Machine-learning estimates, not calculations

{"compound": "4H-SiC", "system": "C_i defect adjacent to the Li interstitial", "method": "ML-HSE06", "binding energy with pair and constituents neutral [eV]": 2.53}